ML estimates for known or invented materials.

Formula	Space group	Theory	Result
PbGdFeTiO6	Pc, #7	ML-HSE06, on the structure from r2SCAN	ion-clamped dielectric constant from the HSE06 hybrid functional 6.0
CdIrF6	R-3, #148	ML-HSE06	ε_∞ 2.5
Zn4BeO5	I4mm, #107	ML-HSE06	ε_∞ 3.6
YCuS2	P2_12_12_1, #19	ML-HSE06	ε_∞ 6.8